A fitted model's guesses for possibly hypothetical materials (not calculations)

ML-r²SCAN gives barium metatantalate in Pbam, #55 an elastic constant (C11) of 229 GPa. ML-r²SCAN gives CaGe2MnNi in I-4m2, #119 a size of the spin polarisation at Fermi level of 0.1 %. ML-r²SCAN predicts that Ir2Mn7Pt2Sc12 in Cmmm, #65 has a permittivity at 633 nm (ε2) of 13.5. ML-r²SCAN gives Nb2Si6Ag5PtAu2 in C2/m an interband ε2 (1.25 eV) of 31.5.